Estimated by a model fitted to DFT

{"compound": "Os(10-10)/Au(111) interface", "method": "estimated r²SCAN+rVV10", "ideal work of separation [J/m2]": 3.19}
{"compound": "MnF2(100)/Si(110) interface", "method": "estimated r²SCAN+rVV10", "ideal work of separation [J/m2]": 1.36}
{"compound": "Ni3N(11-21)/TlBiS2(0001) interface", "method": "estimated r²SCAN+rVV10", "remark": "this method failed a lab check: work of separation", "ideal work of separation [J/m2]": 0.87}
{"compound": "Nb(110)/SrWO4(001) interface", "method": "estimated r²SCAN+rVV10", "remark": "this method failed a lab check: work of separation", "ideal work of separation [J/m2]": 1.62}
{"compound": "SrPd5(0001)/Mo5Si3(101) interface", "method": "estimated r²SCAN+rVV10", "ideal work of separation [J/m2]": 4.2}
{"compound": "CaSe(100)/MgO(100) interface", "method": "estimated r²SCAN+rVV10", "ideal work of separation [J/m2]": 0.4}
{"compound": "MoGe2(101)/HfB2(11-20) interface", "method": "estimated r²SCAN+rVV10", "ideal work of separation [J/m2]": 4.07}
{"compound": "Im-3m Li(111) on P63/mmc Sr(10-11)", "method": "estimated r²SCAN+rVV10", "ideal work of separation [J/m2]": 0.83}